Machine-learning estimates, not calculations

surrogate r2SCAN+rVV10 predicts that Hf(0001) on ZrNi<sub>3</sub>(0001) has an interface separation energy of 4.4 J/m2. surrogate r2SCAN+rVV10 predicts that V(110)/LaOCl(001) (remark: this method failed a lab check: a work of adhesion's change between two substrates) has a work of interfacial separation per unit area of 0.9 J/m2.